BaCa2WO6 (P21/c, No. 14) by ML-r2SCAN => hole effective mass 5.5 m_e
Y2Rh4GaSi3 (P-4m2, No. 115), Ga_Si + Si_Ga antisite pair, charge: 0 by ML-r2SCAN => ΔE for site exchange of a nearby atom pair -0.10 eV
Hf3Y on top of SiO2 by ML-r2SCAN (remark: a learned potential made the glass; this method failed a lab check) => eWF 3.34 eV
amorphous Si78Ti18Al4 oxide by ML-r2SCAN with HSE06's shift (remark: a learned potential made the glass; this method failed a lab check) => predicted Tauc gap 4.89 eV
Hf0.6Sc0.4O1.8 in contact with 4H-SiC by ML-r2SCAN with hybrid band edges (remark: a learned potential made the glass; this method failed a lab check) => Ec(Hf0.6Sc0.4O1.8) - Ec(4H-SiC) 0.77 eV
Lu3Hf3MgInO11 (Pnma, No. 62) by ML-r2SCAN+U, with HSE06's ε∞ => static dielectric constant κ 26.1
film of bcc Na(110) on hexagonal LiO(10-10) by ML-r2SCAN+rVV10 with HSE06 band edges (remark: this method failed a lab check) => n-type SBH 1.82 eV
Au2ScSn(110) surface (F-43m, No. 216) by an ML model of the study of adsorption in HSE06+D4 (starting from r2SCAN's structures) => ΔE_ads of H (HSE06-D4) -0.23 eV